Estimated by a model fitted to DFT

A nearest-neighbor Au_Si–Co_i pair in diamond cubic silicon (space group Fd-3m) was studied in ML-HSE06, where its binding energy (positive if they attract) (Au_Si(-1) + Co_i(0) → Au_Si–Co_i(-1)) equals 1.36 eV.

A nearest-neighbor B_Ga–Ti_Ga pair in beta-gallium oxide (space group C2/m) was studied in ML-HSE06, where its binding energy (positive if they attract) (B_Ga(+1) + Ti_Ga(+1) → B_Ga–Ti_Ga(+2)) equals -0.14 eV.

A nearest-neighbor Hf_B–F_i pair in cubic boron arsenide was studied in ML-predicted HSE06, where its binding energy (positive if they attract) (between neutral defects) equals 2.88 eV.

The complex formed by a boron-on-zinc substitution and the oxygen vacancy in zinc oxide ZnO was studied in estimated HSE06, where its binding energy (positive if they attract) (between neutral defects) equals -0.21 eV.